Estimates, from a fitted model

For each compound: ML-estimated ionization energy [electronvolts]; ML-estimated shear modulus [GPa]; ML-estimated optical dielectric constant; ML-estimated Young's modulus E [GPa]
P4/nmm BaAgSeCl, 5.59 19.2 5.0 49.0
ordered LiNa1.5Rb0.5Sb, 2.96 13.4 6.5 31.9
RbLi(NH2)2, 3.74 13.7 2.61 34.1
Cl2CsRb, 7.12 8.5 2.42 21.6
CsLi2Sb, 2.77 11.2 6.2 27.6
BaFeSF, 4.44 31.6 4.70 82
FMgSeSr, 4.79 32.1 4.27 80
MgSnP2, 5.72 28.4 7.9 74